{"compound": "FrNiPS4(110) surface", "space_group": "I4/mcm", "method": "ML-r2SCAN+rVV10", "ionization potential [eV]": 4.42}
{"compound": "Zn3Sr2Si2N6(31-1) surface", "space_group": "C2/c", "method": "ML-r²SCAN", "ionization potential [eV]": 3.44}
{"compound": "Cs2CrO4", "space_group": "Cmc21", "system": "(100) surface", "method": "ML-r²SCAN", "ionization potential [eV]": 5.39}
{"compound": "Li3SmP2(0001) surface", "space_group": "P-3m1", "method": "ML-r²SCAN", "remark": "4f levels left out", "ionization potential [eV]": 3.17}
{"compound": "Na3Zn4TaS8(110) surface", "space_group": "P-4", "method": "ML-r²SCAN", "ionization potential [eV]": 5.42}
{"compound": "Mg2TiAu3S6", "space_group": "C2/m", "system": "(100) surface", "method": "ML-r2SCAN+U", "ionization potential [eV]": 5.71}
{"compound": "CsCuHfS3(100) surface", "space_group": "Pnma", "method": "ML-r²SCAN", "ionization potential [eV]": 1.48}
{"compound": "rubidium tantalate (RbTaO3)", "space_group": "P4mm", "system": "(110) slab", "method": "ML-r²SCAN", "ionization potential [eV]": 6.19}